Machine-learning estimates, not calculations

crystal, space group, system, functional, remark, result
hafnium dioxide (HfO2), #29, Cr_{i}–Y_{Hf} center, surrogate HSE, -, binding energy of the complex (positive = bound) for neutral defects 3.65 eV
4H-silicon carbide, -, N_{i}–Be_{i} center, ML-estimated HSE, -, binding energy of the complex (positive = bound) for Fermi energy at the conduction band edge 1.54 eV
alpha-quartz silicon dioxide, -, Li_{i}–Fe_{Si} center, estimated HSE, -, binding energy of the complex (positive = bound) for Fe_{Si}⁻ + Li_{i}⁻ -> (Fe_{Si}–Li_{i})²⁻ 0.13 eV
α-gallium(III) nitride, -, O_{i}–N_{i} center, estimated HSE, -, binding energy of the complex (positive = bound) for N_{i}⁰ + O_{i}⁰ -> (N_{i}–O_{i})⁰ 1.19 eV
theta-aluminium oxide, #12, H_{i}–Ag_{Al} center, surrogate HSE, shallow levels aren't counted, donor level (+/0) above Ev 0.71 eV
diamond cubic Si, Fd-3m, I on Si's site next to interstitial F, ML-predicted HSE, shallow levels aren't counted, donor level (+/0) below Ec 0.08 eV